Properties predicted by machine learning for materials that may not exist (not first-principles results):

We ran ML-DFT-r2SCAN on largely disordered AgRe/Al₂O₃ (remark: a learned potential made the glass) and found that its unrelaxed work of separation is 0.9 J/m². When Agᵢ in Ga₄TiO₈ (C2/m) is calculated with an ML model of the study of a defect (r²SCAN, against HSE06's band edges) (remark: further charges may be stable), the defect's formation energy in mid-gap, under the growth that favours it is 0.6 eV. When Er₄MnOs (C2/c) is calculated with ML-DFT-r2SCAN, the bulk modulus is 63 GPa. We ran ML-r²SCAN+rVV10 with HSE06 band edges on 1L-PtSe₂ in contact with Sc(0001) (remark: this method failed a lab check) and found that its electron barrier is 1.4 eV. We ran an ML model of a dielectric-dependent hybrid with spin–orbit coupling on Sr0.5Ca0.5ZrO3/BiAl0.25Sc0.75O3 on Ca0.5Pb0.5Zr0.5Ge0.5O3(001) (remark: this method failed a lab check) and found that its hole barrier from the first layer into the second is -1.4 eV. We ran ML-r²SCAN+U on Sr₂LaMn₂FeO₉ (P3̄c1) and found that its shear modulus is 101 GPa. When a (0001) slab of Mg₄Cu₂SeS₄ (P3̄m1) (from the bulk band edges) is calculated with ML-DFT-r2SCAN, the ionization energy is 4.8 eV. We ran ML-r²SCAN+U+rVV10 on Cs₂PbFeI₅F (Cm) and found that its shear modulus is 8 GPa. We ran ML-DFT-r2SCAN on a (010) slab of Ti₂Pd₈P (Immm) and found that its work function is 4.8 eV. When Ca2Ag7Mg3 (P2/m) is calculated with ML-DFT-r2SCAN, the phonon-limited resistivity at 300 K is 10 μΩ cm. We ran ML-r²SCAN+rVV10 on bilayer AgBiP2S6 (remark: this method failed a lab check) and found that its work of separation is 0.27 J/m². We ran ML-DFT-PBEsol on La2Cu2Sn (Cmmm) and found that its energy of formation is -0.4 eV/atom. We ran ML-r²SCAN+rVV10 on B₀.₉₄H₀.₀₆ glass (density 2.639 g/cm³) (remark: a learned potential made the glass) and found that its formation energy is 0.3 eV/atom. When a L21 Co₂FeGa(110) contact on orthorhombic SrCaSi(001) is calculated with ML-r²SCAN+rVV10 with HSE06 band edges (remark: this method failed a lab check), the electron barrier is 0.5 eV. We ran ML-r²SCAN+rVV10 on 1L-MoSSe (Se side down) in contact with Nb₂CS₂ and found that its unrelaxed work of separation is 0.4 J/m². When a (011) slab of RhSi (Pnma) is calculated with ML-DFT-r2SCAN, the adsorption energy of O by r2SCAN is -0.1 eV.